Output of a DFT surrogate

Calculations on LaZn on amorphous HfO2 with ML-r2SCAN meta-GGA (remark: a learned potential made the glass) yield a W$_{sep}$ (unrelaxed) of 2.91 J/m².
With ML-r2SCAN meta-GGA, we obtain for a W$_{3}$Pt gate on amorphous ZrO$_{2}$, with 4.5 interfacial O atoms per nm² (remark: a learned potential made the glass) a W$_{sep}$ (unrelaxed) of 3.33 J/m².
Calculations on a W$_{3}$Ca gate on amorphous Al$_{2}$O$_{3}$ with ML-r2SCAN meta-GGA (remark: a learned potential made the glass) yield a W$_{sep}$ (unrelaxed) of 2.23 J/m².
Calculations on a largely disordered Tl$_{3}$Ir gate on amorphous HfO$_{2}$ with ML-r2SCAN meta-GGA (remark: a learned potential made the glass) yield a W$_{sep}$ (unrelaxed) of 0.49 J/m².